Estimates, from a fitted model

ML-estimated enthalpy of formation from the elements [eV/at.]
Ti8Ge41 | -0.21
CeGdSe3 | -2.14
Y2ZrO5 | -3.90
CsZn3F7 | -2.75
BaAs2O6 | -2.03
AsBr3F6 | -1.35
ZrCa3 | 0.04
Cs2Sn0.84In0.16I5.89 | -1.08